Estimated by a model fitted to DFT

[estimated r2SCAN+rVV10] LiO(0001) [P6_3/mmc] covered by ScPd3(111) [Pm-3m] (remark: this method failed a lab check: work of separation): work of interfacial separation = 2.23 J/m2
[estimated r2SCAN+rVV10] SrSn(010) [Cmcm] covered by TaAs2(10-1) [C2/m]: work of interfacial separation = 1.11 J/m2
[estimated r2SCAN+rVV10] Sc2Te3(001) [Fddd] covered by CdSe(110) [F-43m]: work of interfacial separation = 0.9 J/m2
[estimated r2SCAN+rVV10] SiTe2(0001) [P-3m1] covered by Ni3Ge(111) [Pm-3m]: work of interfacial separation = 1.58 J/m2
[estimated r2SCAN+rVV10] Ca4Sb2O(001) [I4/mmm] covered by Ca(110) [Fm-3m] (remark: this method failed a lab check: work of separation): work of interfacial separation = 0.64 J/m2
[estimated r2SCAN+rVV10] CaPtO3(010) [Cmcm] covered by ZnCO3(10-14) [R-3c]: work of interfacial separation = 1.24 J/m2
[estimated r2SCAN+rVV10] Pm-3m TmIn3(100) on P63/mmc Zr(10-10): work of interfacial separation = 2.91 J/m2
[estimated r2SCAN+rVV10] PtS2(0001) [P-3m1] covered by InTe(100) [Fm-3m] (remark: this method failed a lab check: work of separation): work of interfacial separation = 0.39 J/m2
[estimated r2SCAN+rVV10] HfZrO4(101) [P-1] [baddeleyite (-101)] covered by Li(100) [Im-3m] (remark: this method failed a lab check: work of separation): work of interfacial separation = 1.6 J/m2
[estimated r2SCAN+rVV10] Ca2Sn(100) [Pnma] covered by Ti5Se4(100) [I4/m] (remark: this method failed a lab check: work of separation): work of interfacial separation = 1.06 J/m2
[estimated r2SCAN+rVV10] Fe3Si(100) [Fm-3m] covered by TaSi2(0001) [P6_422]: work of interfacial separation = 4.74 J/m2
[estimated r2SCAN+rVV10] CaMoO4(001) with a Ta(110) overlayer (remark: this method failed a lab check: a work of adhesion's change between two substrates): work of separation (WoS) = 2.26 J/m2
[estimated r2SCAN+rVV10] F-43m InP(100) on I-42m Cu2ZnSiTe4(001): work of interfacial separation = 1.31 J/m2
[estimated r2SCAN+rVV10] Fm-3m LiH(100) on P42/mnm GeO2(100): work of interfacial separation = 0.84 J/m2
[estimated r2SCAN+rVV10] TaC(001) with a TiAl(101) overlayer (remark: this method has passed no lab check, and failed one on pairs that react): work of separation (WoS) = 2.73 J/m2
[estimated r2SCAN+rVV10] BaF2(111) with a Ti(0001) overlayer (remark: this method failed a lab check: a work of adhesion's change between two substrates): work of separation (WoS) = 0.97 J/m2
[estimated r2SCAN+rVV10] LaB6(111) [Pm-3m] covered by Ta5N6(0001) [P6_3/mcm]: work of interfacial separation = 2.16 J/m2
[estimated r2SCAN+rVV10] Ca2Ta2O7(110) [Fd-3m] covered by LiAlSi(110) [F-43m]: work of interfacial separation = 0.74 J/m2
[estimated r2SCAN+rVV10] BaNb7O9(001) [P4/mmm] covered by Hf2Ge(211) [I4/mcm]: work of interfacial separation = 1.66 J/m2
[estimated r2SCAN+rVV10] Cmcm VB(010) on I-42d CuGaS2(103) (remark: this method failed a lab check: work of separation): work of interfacial separation = 2.64 J/m2
[estimated r2SCAN+rVV10] ScPtSb(110) [F-43m] covered by CuGaS2(110) [I-42d]: work of interfacial separation = 1.27 J/m2
[estimated r2SCAN+rVV10] Ta3N5(011) with a Ta(110) overlayer (remark: this method failed its lab check): work of separation (WoS) = 2.94 J/m2
[estimated r2SCAN+rVV10] CdCN2(01-12) [R-3m] covered by Pd4S(001) [P-42_1c] (remark: this method failed a lab check: work of separation): work of interfacial separation = 1.35 J/m2
[estimated r2SCAN+rVV10] GaF3(01-12) [R-3c] covered by ZnSb2O6(101) [P4_2/mnm]: work of interfacial separation = 1.58 J/m2
[estimated r2SCAN+rVV10] In4Sn3O12(001) [P-1] covered by SrMg2Sb2(0001) [P-3m1]: work of interfacial separation = 2.16 J/m2
[estimated r2SCAN+rVV10] Cu2CdGeTe4(001) [I-42m] covered by TaMoN(001) [P4/nmm] (remark: this method failed a lab check: work of separation): work of interfacial separation = 1.13 J/m2
[estimated r2SCAN+rVV10] AlNbO4(110) [C2/m] covered by Sb(0001) [R-3m] (remark: this method failed a lab check: work of separation): work of interfacial separation = 0.35 J/m2
[estimated r2SCAN+rVV10] LiGa(111) [Fd-3m] covered by NbN(10-11) [P-6m2]: work of interfacial separation = 2.48 J/m2
[estimated r2SCAN+rVV10] Cs2TeCl6(110) [Fm-3m] covered by YPt2(110) [Fd-3m] (remark: this method failed a lab check: work of separation): work of interfacial separation = 1.35 J/m2
[estimated r2SCAN+rVV10] V-terminated VB2(0001) with a Co(0001) overlayer (remark: this method has passed no lab check, and failed one on pairs that react): work of separation (WoS) = 5.35 J/m2
[estimated r2SCAN+rVV10] FePt(001) [P4/mmm] covered by Ni3Sn4(001) [C2/m]: work of interfacial separation = 3.34 J/m2
[estimated r2SCAN+rVV10] P63/mmc AlTi4N3(0001) on I4/mcm CsN3(100) (remark: this method failed a lab check: work of separation): work of interfacial separation = 1.15 J/m2